Estimates from a network trained on simulations (not first-principles results).

Within ML-HSE06 + spin-orbit coupling, the CdMgS (Cd content 12.5%)/AlAsP (P content 31.25%) heterojunction, (001) orientation, at the in-plane lattice constant of In0.25Ga0.75As (remark: this method failed a lab check) is found to have a hole barrier from the first layer into the second of -1.87 eV.